Estimated by a model fitted to DFT

## niobium(110) on top of rock salt-type niobium nitride (001)
surrogate r2SCAN+rVV10 results
remark: this method has passed no lab check, and failed one on pairs that react
work of separation: 3.1 J/m²

## boron arsenide (111)A (F-43m)/gallium selenide (0001) (P-6m2)
surrogate r2SCAN+rVV10 results
work of separation: 0.3 J/m²

## YNi2(111) (Fd-3m)/ZrCoBi(100) (F-43m)
surrogate r2SCAN+rVV10 results
remark: this method failed a lab check: work of separation
work of separation: 2.6 J/m²

## nickel nitride (0001) (P6322)/germanium(111) (Fd-3m)
surrogate r2SCAN+rVV10 results
remark: this method failed a lab check: work of separation
work of separation: 3 J/m²